amorphous Ta–La–O–N (21.6 at.% Ta, 12.7 at.% La, 50.5 at.% O and 15.1 at.% N) | ML-r2SCAN (remark: a learned potential made the glass) | total dielectric constant (electronic + ionic) 23
GaSb/InAs1−xPx (x = 0.375) heterojunction grown on GaSb(001) | ML-HSE06 + spin-orbit coupling (remark: this method failed a lab check) | valence band offset Ev(GaSb) − Ev(InAs0.625P0.375) 0.6 eV
SrFeF4 (space group Cmc21, No. 36) | ML-r2SCAN+U (remark: without LO-TO splitting) | ω_max(Γ) 480 cm^-1
TiSiO (space group P4/nmm, No. 129), (1 0 1) surface | ML-r2SCAN | work function 4.6 eV
Mg2SiO4 (101)/CuGaSe2 (110) heterojunction | ML-r2SCAN+rVV10 with HSE06 band edges | valence band offset Ev(Mg2SiO4) − Ev(CuGaSe2) -2.7 eV
Ta5Si4 (space group P21/c, No. 14) | ML-r2SCAN | B0 212 GPa
ScNbB4 (space group P6/mmm, No. 191), (11-24) surface | ML-r2SCAN | surface energy σ 3.0 J/m²
C16H11FO4 (space group P-1, No. 2) | ML-r2SCAN+rVV10 | hole eff. mass 9 m0